Learned estimates of DFT results for possibly hypothetical materials:

Calculations on an interstitial hydrogen atom in ordered Sr0.5Ca0.5S [Pmmn] with an ML model of the study of a defect (r2SCAN, against HSE06's band edges) (remark: further charges may be stable) yield a defect formation energy E_f (EF at midgap, most favorable chemical potentials) of 1.77 eV.